Estimates, from a fitted model

Table. ML-estimated fundamental band gap [electron volts].
Zn7S5Br2Cl2: 3.29
TiPSe3: 0.88
Sr2HfGeTe6: 0.49
F0.95O0.05: 4.81
Y3NTe2.98Al0.02: 1.36
Na0.5Rb0.5GdO2: 5.18
FeI3 (iron(III) iodide): 2.65
Cs2MnV2O6H2: 2.01
CsSb(SeO4)2: 4.03
ZnInGaSSe3: 2.45
CsPbBr2.75Cl0.25: 2.38
Si0.8Ge0.2Ag4O4: 2.16
Ni(CO)2: 2.62
Lu0.47Ga0.53VO4: 3.14
Cs3Lu3SnTe7: 1.48
Cr1.9Yb0.1S3: 0.91
Rb5Sn4I12Br5: 1.71
Ce2MnTe4: 0.90
BC20ClF14 (space group P-1): 2.74
Sr2MnGe2Se6O: 2.41
Cu2Zn0.92Cd0.08SnS4: 1.50
Cd0.75Cu0.25Cr2S4 (space group Fd-3m): 1.39
Ho2W2.98Mo0.02O12: 3.81
LaBiCo2O6: 0.92